According to ML-r2SCAN, crystalline NbZr on amorphous ZrO2 with 2 O/nm² between them (remark: a learned potential made the glass) has an unrelaxed work of adhesion of 3.82 J/m².

At the ML-r2SCAN level, Hf2ZrZn6 (P6/mmm) shows a Drude plasma energy ħΩ_p of 4.35 eV.

At the ML-HSE06 level, TiAl2SrO3N2 (P212121, #19) shows an estimated band gap Eg of 4.28 eV.

According to ML-r2SCAN+rVV10, non-crystalline Nb–Ga–Ti–O (17.8 at.% Nb, 8.3 at.% Ga, 5.7 at.% Ti and 68.3 at.% O) (remark: a learned potential made the glass) has a formation energy of -2.74 eV/atom.

According to ML-r2SCAN, the neutral oxygen vacancy in IrPtNiO6 (P-31c, #163) (under oxygen-rich conditions) has a formation enthalpy of 2.56 eV.

According to an ML model of a dielectric-dependent hybrid with spin–orbit coupling, the SrxPb1−xHfO3 (x = 0.5)–BaTiO3 heterointerface, strained to KTa0.5Sb0.5O3 (001) (remark: this method failed a lab check) has a hole barrier from Sr0.5Pb0.5HfO3 into BaTiO3 of 0.59 eV.

According to ML-HSE06 with spin–orbit coupling, the InxGa1−xP (x = 0.3125)–In0.3125Al0.6875As0.875P0.125 heterointerface, strained to GaAs (001) (remark: this method failed a lab check) has an electron barrier from In0.3125Ga0.6875P into In0.3125Al0.6875As0.875P0.125 of -0.05 eV.

According to ML-HSE06 with spin–orbit coupling, the GaAs1−xSbx (x = 0.1875)–AlP heterointerface, strained to GaP0.75Sb0.25 (110) (remark: this method failed a lab check) has a hole barrier from GaAs0.8125Sb0.1875 into AlP of 1.39 eV.

At the ML-HSE06 level, RbPO3 (P21/c) shows an estimated band gap Eg of 6.89 eV.

At the ML model of a learned potential level, non-crystalline Si–Ta–Y–O–N (15.7 at.% Si, 14.1 at.% Ta, 2.2 at.% Y, 63.9 at.% O and 4.1 at.% N) shows a density of 4.66 g/cc.

According to ML-r2SCAN, Ga2Hf5C3 (R-3m, #166) has a bulk elastic modulus of 161 GPa.

According to ML-r2SCAN, Nd2O4 (C2/m, #12) (remark: 4f levels left out) has an estimated band gap Eg of 4.07 eV.

According to ML-r2SCAN, BaThRu2Si2 (Pmma) has a Drude plasma energy ħΩ_p of 2.72 eV.

According to ML-r2SCAN+rVV10, Ag2S2O5 (Cm) has an average electron effective mass of 1.05 m₀.

According to ML-r2SCAN with HSE06 band edges, cobalt substituting for iridium in IrRb2H7 (C2/c, #15) (at the allowed chemical potentials that minimize its formation energy) (remark: further charges may be stable) has a formation energy with the Fermi level at midgap of 1.41 eV.

At the ML model of a dielectric-dependent hybrid with spin–orbit coupling level, the β-Ga2O3–β-Al1.25In0.5Ga0.25O3 heterointerface, strained to β-Al0.75Ga1.25O3 (−201) (remark: this method failed a lab check) shows a hole barrier from β-Ga2O3 into β-Al1.25In0.5Ga0.25O3 of -0.16 eV.